Rough figures, taken from calculations and perturbed at random.

With approximate r2SCAN meta-GGA, the activation energy for diffusion for diffusion of the Cr$_\text{Mo}$-V$_\text{Mo}$ complex in molybdenum (Mo) (Im$\bar{3}$m, bcc) is 4.68 eV.
We consider Ti migration by the vacancy mechanism in Ta (Im-3m, bcc, on Ta's site, paired with a vacancy of Ta), for which the approximate r2SCAN meta-GGA activation energy for diffusion is about 3.62 eV.
For Zr migration by the vacancy mechanism in Ru (P63/mmc, hcp, on Ru's site, paired with a vacancy of Ru), the activation energy for diffusion expected from approximate r2SCAN meta-GGA is about 4.5 eV.
As for diffusion of the Co$_\text{Ti}$-V$_\text{Ti}$ complex in titanium (Ti) (P6$_3$/mmc, hcp) (remark: The search reached its limit of time before it had tried every likely hop, so a lower path is likelier than usual), the activation energy for diffusion with approximate r2SCAN meta-GGA comes out at about 2.96 eV.
According to approximate r2SCAN meta-GGA, the activation energy for diffusion for diffusion of the Ru$_\text{Ta}$-V$_\text{Ta}$ complex in tantalum (Ta) (Im$\bar{3}$m, bcc) equals 5.0 eV.
The entry for diffusion of the Co$_\text{Cu}$-V$_\text{Cu}$ complex in copper (Cu) (Fm$\bar{3}$m, fcc) records the approximate r2SCAN meta-GGA activation energy for diffusion as 2.4 eV.
Entry for Re migration by the vacancy mechanism in Mo (Im-3m, bcc, on Mo's site, paired with a vacancy of Mo): approximate r2SCAN meta-GGA activation energy for diffusion = 4.73 eV.
Estimated activation energy for diffusion for diffusion of the Pd$_\text{Au}$-V$_\text{Au}$ complex in gold (Au) (Fm$\bar{3}$m, fcc) (approximate r2SCAN meta-GGA): about 1.5 eV.
Approximate r2SCAN meta-GGA | diffusion of the Pd$_\text{Ir}$-V$_\text{Ir}$ complex in iridium (Ir) (Fm$\bar{3}$m, fcc) | activation energy for diffusion | about 4.30 eV
This section concerns Co migration by the vacancy mechanism in Rh (Fm-3m, fcc, on Rh's site, paired with a vacancy of Rh), whose activation energy for diffusion in approximate r2SCAN meta-GGA is 3.6 eV.
For Ag migration by the vacancy mechanism in Rh (Fm-3m, fcc, on Rh's site, paired with a vacancy of Rh), the activation energy for diffusion at the approximate r2SCAN meta-GGA level of theory is 3.55 eV.
For Mn migration by the vacancy mechanism in Co (P63/mmc, hcp, on Co's site, paired with a vacancy of Co), the approximate r2SCAN meta-GGA activation energy for diffusion is 2.54 eV.
The predicted activation energy for diffusion for diffusion of the Al$_\text{Mo}$-V$_\text{Mo}$ complex in molybdenum (Mo) (Im$\bar{3}$m, bcc), using approximate r2SCAN meta-GGA, is about 4.72 eV.
Property: activation energy for diffusion; system: diffusion of the Cr$_\text{Rh}$-V$_\text{Rh}$ complex in rhodium (Rh) (Fm$\bar{3}$m, fcc); approximate r2SCAN meta-GGA value: about 3.76 eV.
Approximate r2SCAN meta-GGA puts the activation energy for diffusion for diffusion of the Al$_\text{Cu}$-V$_\text{Cu}$ complex in copper (Cu) (Fm$\bar{3}$m, fcc) at about 1.7 eV.
The short answer is that the approximate r2SCAN meta-GGA activation energy for diffusion for diffusion of the Ag$_\text{Rh}$-V$_\text{Rh}$ complex in rhodium (Rh) (Fm$\bar{3}$m, fcc) is about 3.5 eV.
